Approximate values: calculated results with some random noise added.

At the approximate HSE06 hybrid DFT level, the metastable transition level ε(0/+) measured down from the CBM for Sn on Ga's site next to a vacancy of Ga in beta-Ga2O3 (C2/m) (remark: Sn_Ga–v_Ga can rearrange into a lower defect) is about 3.0 eV.
With exchange and correlation described by approximate r2SCAN meta-GGA, the energy of the highest saddle point for an impurity jump for Mo migration by the vacancy mechanism in NiSi2 (Fm-3m, fluorite-type, on Ni's site, paired with a vacancy of Ni) (remark: In r2SCAN the search met a form with two or more host atoms on other elements' sites, 2.7 eV under the path's top; The r2SCAN search in 96 sites also met a path whose top is at only about 2.5 eV) is about 2.77 eV.
The approximate r2SCAN (VASP, unrelaxed) number for the energy of segregation from the bulk of the Sb-doped a-Ti₀.₅₀Si₀.₅₀/Si contact (sample 17, dopant on Si site 1 in plane 3, with 4 Si neighbors) is -0.34 eV.
Approximate r2SCAN with HSE06 band edges puts the ΦBn for Pt3Zn on diamond(001) (remark: this method failed its lab check) at 4.9 eV.
With exchange and correlation described by approximate r2SCAN+rVV10 with HSE06 band edges, the conduction band offset of Sc₂Te₃ with respect to Ba₃Nb₂O₈ for Fddd Sc₂Te₃(001) grown on R3̄m Ba₃Nb₂O₈(011̄2) is about -1.9 eV.
Property: transition level ε(0/+) measured from the VBM; system: the C-B pair (C_N–B_N) in h-boron nitride; approximate HSE06 hybrid DFT value: 2.0 eV.
According to approximate r2SCAN with HSE06 band edges, the ΦBp for the NiSi/InP(100) interface (remark: this method failed a lab check: a barrier's change between two contacts on one III–V crystal; this method failed a lab check: a barrier's change between two nitrides or other such compounds on Si or Ge) equals about 1.10 eV.
The short answer is that the approximate HSE06 hybrid DFT binding energy Eb (neutral defects, isolated defects minus complex) for the Mg-Al pair (Mg_C–Al_C) in diamond (carbon) is about 4.63 eV.
Density functional theory with approximate HSE06 hybrid DFT puts the binding energy Eb (neutral defects, isolated defects minus complex) for the P-P pair (P_Se–P_Se) in 2H-tungsten(IV) selenide (P6₃/mmc) (remark: P_Se–P_Se(0) has its parts in two layers) at about 0.48 eV.
In this work, the conduction band offset of β-Al₀.₇₅In₀.₂₅GaO₃ with respect to β-Al₀.₅In₀.₂₅Ga₁.₂₅O₃ for the β-Al₀.₅In₀.₂₅Ga₁.₂₅O₃–β-AlₓIn₁₋ₓGaO₃ (x = 0.75) heterointerface (substrate: β-Ga₂O₃(001)) at the approximate dielectric-dependent hybrid + SOC level is 0.30 eV.
In approximate HSE06 hybrid DFT, the energy of the highest saddle point for an impurity jump associated with diffusion of the In_B-V_B complex in zinc blende boron nitride (F4̄3m, charge state -3) is about 0.02 eV.
We consider P63/mmc MoSe2(0001) on R-3m Bi2Te3(0001), for which the approximate r2SCAN+rVV10 with HSE06 band edges valence band offset of MoSe₂ with respect to Bi₂Te₃ is about 0.0 eV.
For the Fm3̄m Pb(100)/P4/mmm MnGa(001) interface, approximate r2SCAN+rVV10 gives the work of separation (WoS) as about 1.7 J m-2.
Applied to a crystalline MoW gate electrode on a-Al₂O₃, interfacial oxygen 4.5 nm⁻² (remark: a learned potential made the glass), approximate r2SCAN meta-GGA gives the ideal work of separation with unrelaxed surfaces as 1.6 J m-2.
With approximate r2SCAN meta-GGA, the migration energy (Em) parallel to [0 0 1] for Sbᵢ diffusion in zircon-type ZrSiO₄ (I4₁/amd, charge state -1) is about 0.24 eV.
